Neural-network predictions for possibly hypothetical materials:

orthorhombic CaYAl (No. 62) | ML-r2SCAN | predicted band-gap energy: 0.0 eV
Au3Mo/amorphous Al2O3 stack, interfacial oxygen 7 nm⁻² | ML-r2SCAN (remark: a learned potential made the glass) | unrelaxed W_sep: 2.2 J/m²
orthorhombic Sn4Re3Al (No. 47), (111) slab | ML-r2SCAN | E_surf: 1.0 J/m²
Sn-doped Al at 550 K | ML-r2SCAN | Gibbs energy of GB segregation: -0.7 eV
orthorhombic MnFe6In5 (No. 65) | ML-r2SCAN | formation energy from the elements: 0.2 eV/atom
cubic La2Y6BiSb16As3 (No. 216) | ML-r2SCAN | K0: 60 GPa
tetragonal S4TaN5 (No. 79), (001) slab | an ML model of the study of adsorption in HSE06+D4 (starting from r2SCAN's structures) | ΔE_ads(CH3) at the HSE06-D4 level: 0.6 eV
a-Co-Zr-B (6 at.% Zr and 3 at.% B, balance Co) | ML-r2SCAN (remark: a learned potential made the glass; the modulus is about 15% above a fully relaxed glass's) | modulus of elasticity in tension: 152 GPa
orthorhombic Cu9Ge (No. 47), (015) slab | ML-r2SCAN | WF: 4.8 eV
V on GaN(000-1) | ML-r2SCAN with HSE06 band edges (remark: this method failed a lab check) | Schottky barrier to the conduction band: 0.7 eV
monoclinic CsRbGeOS2 (No. 12) | ML-HSE06 | electronic dielectric constant: 3.1
β-Al1.5Ga0.5O3/β-Al0.75In0.25GaO3 on β-Al1.25In0.5Ga0.25O3(−201) | an ML model of a dielectric-dependent hybrid + spin-orbit coupling (remark: this method failed a lab check) | valence-band offset (first layer minus the second layer): -0.4 eV
crystalline MoAlN2/amorphous SiO2 stack | ML-r2SCAN (remark: a learned potential made the glass; this method failed a lab check) | EWF: 3.4 eV
Al0.8125Ga0.1875As0.125P0.875/In0.25Ga0.75As0.75Sb0.25, strained to GaP (001) | ML-HSE06 + spin-orbit coupling (remark: this method failed a lab check) | conduction-band offset (second layer minus the first layer): 0.0 eV
tetragonal Ba2ZrO4(110)/monoclinic As2Te3(100) | ML-r2SCAN+rVV10 with HSE06 band edges | valence-band offset (film minus the substrate): -1.7 eV
triclinic Y16ErC7S8 (No. 2) | ML-HSE06 | formation energy from the elements: -1.4 eV/atom